Task: estimate the ML-DFT-r2SCAN result for AlW in contact with a-HfSiO$_{4}$ (remark: a learned potential made the glass; this method failed a lab check).
Answer: effective work function of the metal on the dielectric 3.99 eV